Estimated by a model fitted to DFT

compound	symmetry	case	theory	remark	result
4H-SiC	P63mc	N on C's site next to Te on Si's site	surrogate hybrid DFT (HSE06)	shallow levels aren't counted	(0/+1) defect level below the bottom of the conduction band 0.25 eV
α-quartz silicon(IV) oxide	P3221	boron–barium defect pair (B_{Si}–Ba_{Si})	estimated hybrid DFT (HSE06)	-	binding energy E_b (positive if bound) for (B_{Si}-Ba_{Si})′′′ from B_{Si}′ + Ba_{Si}′′ -0.95 eV